Au3SbS3 [R3c] was studied in ML-r2SCAN, where its predicted band gap equals 1.58 eV.